Read every value below as a machine-learned estimate of what the stated method would give, not as a calculation or measurement. Some random noise has been added.

System: a substitutional Ge atom sitting between the ScRu film and the Si(111) surface (remark: an idealized interface); functional: ML-predicted r2SCAN; minimum segregation energy (interface minus semiconductor interior, at the most favourable site): about 0.0 eV.
Our ML-predicted r2SCAN estimate of the segregation energy (negative when the best interface site is more stable than a site inside the semiconductor) for the Ru (hcp)/Ge(111) heterointerface hosting As at a site normally held by Ge (remark: an idealized interface) is -1.03 eV.
We consider a single Be atom replacing Ge at the interface of PdGe (MnP type) on Ge(001) (remark: an idealized interface), for which the ML-predicted r2SCAN interface segregation energy is -0.7 eV.
With ML-predicted r2SCAN, the interfacial segregation energy for an interstitial Ti atom in the interfacial region of amorphous Sc0.9Al0.1O1.5/Si(001) (remark: an idealized interface; a learned potential made the glass) is about -3.0 eV.
When the HfGe/SiGe(001) heterointerface hosting the In_Si substitutional defect (remark: an idealized interface) is treated with ML-predicted r2SCAN, the segregation energy is -0.40 eV.
At the ML-predicted r2SCAN level, the best-site segregation energy (interface minus semiconductor interior) for the Mg2La/Si(111) interface with a single Pd interstitial (remark: an idealized interface) is about -2.5 eV.
The ML-predicted r2SCAN functional places the interface segregation energy (lowest-energy interface site minus semiconductor bulk site) for interstitial Cr at the interface of Si(110) with an overlayer of Ti3Cu4 (remark: an idealized interface) at -2.6 eV.
ML-predicted r2SCAN segregation energy (energy change on moving the dopant from inside the semiconductor to its most stable interface site) for Se occupying one Si site located at the Si(110)/Ni2Ge (Co2Si type) boundary (remark: an idealized interface): about -2.0 eV.
Note on S at an interstitial site at the TaB2/SiGe(110) interface (remark: an idealized interface): solute segregation energy (energy with the dopant at its preferred interface site less that with it in the semiconductor) with ML-predicted r2SCAN is -3.5 eV.
